Surrogate-model predictions

| formula | functional | separation work [J/m^2] |
|---|---|---|
| Pd$_7$Se$_4$(010) [P2$_1$2$_1$2] with a NbGa$_3$(101) [I4/mmm] overlayer | ML-estimated r2SCAN+rVV10 | 2.87 |
| BiOBr(001) [P4/nmm] with a ZrO$_2$(100) [P4$_2$/nmc] overlayer | ML-estimated r2SCAN+rVV10 | 0.31 |